Task: estimate the ML-r²SCAN result for Ir$_{8}$Sc$_{5}$Mg$_{2}$Y$_{5}$ [P4/mmm].
Answer: D(E$_{F}$) 0.305 per eV per atom

Task: estimate the ML-r²SCAN result for Ni$_{3}$GeP$_{12}$ [R-3].
Answer: D(E$_{F}$) 0.316 per eV per atom

Q: What does ML-r²SCAN give for Ni$_{6}$Sr$_{6}$Si$_{16}$S [R3m]?
A: The D(E$_{F}$) is 0.292 per eV per atom.

Task: estimate the ML-r²SCAN result for CaY$_{5}$O$_{6}$ [C2/m].
Answer: D(E$_{F}$) 0.294 per eV per atom

Q: What does ML-r²SCAN give for Sn$_{3}$Zn$_{3}$Ba [R-3m]?
A: The D(E$_{F}$) is 0.358 per eV per atom.

Q: What does ML-r²SCAN give for Sn$_{5}$Pd$_{3}$Sr$_{2}$ [Cmc2$_{1}$]?
A: The D(E$_{F}$) is 0.344 per eV per atom.

Q: What does ML-r²SCAN give for Cu$_{5}$Hf$_{3}$ [P4/mmm]?
A: The D(E$_{F}$) is 0.399 per eV per atom.

Q: What does ML-r²SCAN give for Pt$_{2}$Ir$_{9}$Ti$_{3}$ [Pbcm]?
A: The D(E$_{F}$) is 0.579 per eV per atom.

Task: estimate the ML-r2SCAN+rVV10 result for K2UCu4Se4 [I4/mmm].
Answer: D(E$_{F}$) 0.215 per eV per atom

Task: estimate the ML-r²SCAN result for Ni15Ba16 [R-3m].
Answer: D(E$_{F}$) 0.62 per eV per atom

Task: estimate the ML-r²SCAN result for Ba3Cu2In9 [Immm].
Answer: D(E$_{F}$) 0.364 per eV per atom

Task: estimate the ML-PBEsol result for SnInNb$_{4}$Th$_{6}$B$_{16}$ [P2/m].
Answer: D(E$_{F}$) 0.317 per eV per atom